Output of a DFT surrogate for materials that may not exist

monoclinic Sr<sub>2</sub>GdCl<sub>7</sub>(001) (P2<sub>1</sub>/c, #14), from the bulk band edges / ML-r2SCAN+rVV10 / E<sub>vac</sub> − E<sub>VBM</sub>: 7.31 eV